Surrogate-model predictions

Compound & Method & Remark & W_sep [J m⁻²] \\
\hline
bcc Mo(111) covered by hexagonal Nb5N6(0001) & surrogate r2SCAN+rVV10 & - & 3 \\
monoclinic Pt5Se4(001) covered by tetragonal TaAs(001) & surrogate r2SCAN+rVV10 & - & 3.1 \\
cubic NdB6(111) covered by tetragonal BaNb7O9(001) & surrogate r2SCAN+rVV10 & - & 1.1 \\
Be(0001) on BaF2(111) (fluorite structure) & surrogate r2SCAN+rVV10 & this method failed a lab check: a work of adhesion's change between two substrates & 0.6 \\
chalcopyrite AgAlTe2(110) covered by orthorhombic GdAlO3(001) & surrogate r2SCAN+rVV10 & - & 1 \\
I4/mmm Pa(110) on I-4 Zr3Te(101) & surrogate r2SCAN+rVV10 & - & 2.9 \\
C15 LuIr2(111) covered by bcc Ta(111) & surrogate r2SCAN+rVV10 & - & 5.3 \\
rhombohedral CdCl2(0001) covered by cubic TiIr3(100) & surrogate r2SCAN+rVV10 & this method failed a lab check: work of separation & 1.1 \\
AlB2-type ThNi2(10-10) covered by antifluorite Rh2P(100) & surrogate r2SCAN+rVV10 & - & 5 \\
P63mc InN(11-20) on F-43m GaSb(110) & surrogate r2SCAN+rVV10 & - & 1.4 \\
I4/mcm Mo5Ge3(100) on I41/amd Zr9S2(001) & surrogate r2SCAN+rVV10 & - & 3.9 \\
rhombohedral MgCN2(01-12) covered by hexagonal NbAu2(11-20) & surrogate r2SCAN+rVV10 & this method failed a lab check: work of separation & 0.9 \\
orthorhombic Cu2GeTe3(121) covered by tetragonal TaO2(101) & surrogate r2SCAN+rVV10 & - & 1.3 \\
P63/mmc Re(10-11) on Fm-3m Pt(110) & surrogate r2SCAN+rVV10 & - & 5.7 \\
Hf(0001) on YB2(10−11) (aluminium diboride structure) & surrogate r2SCAN+rVV10 & this method has passed no lab check, and failed one on pairs that react & 3.1 \\
scheelite CaWO4(001) covered by cubic Ni3Ge(100) & surrogate r2SCAN+rVV10 & this method failed a lab check: work of separation & 1.4 \\
rhombohedral CdCN2(11-20) covered by tetragonal CuAl2(110) & surrogate r2SCAN+rVV10 & this method failed a lab check: work of separation & 1.2 \\
Fddd TiSi2(111) on I41md TaAs(001) & surrogate r2SCAN+rVV10 & - & 3.9 \\
orthorhombic AlTaO4(010) covered by cubic ErAuSn(110) & surrogate r2SCAN+rVV10 & - & 1.5 \\
trigonal HfSe2(0001) covered by B2 HoMg(100) & surrogate r2SCAN+rVV10 & this method failed a lab check: work of separation & 1.8 \\
triclinic CaGe2O5(100) covered by cubic LiBr(100) & surrogate r2SCAN+rVV10 & - & 0.5 \\
tetragonal CuGaSe2(101) covered by CsCl-type NdHg(100) & surrogate r2SCAN+rVV10 & this method failed a lab check: work of separation & 2.3 \\
emplectite BiCuS2(100) covered by orthorhombic CuSbS2(100) & surrogate r2SCAN+rVV10 & - & 0.7 \\
cubic CdTe(111)A covered by hexagonal Be(0001) & surrogate r2SCAN+rVV10 & this method failed a lab check: work of separation & 0.6 \\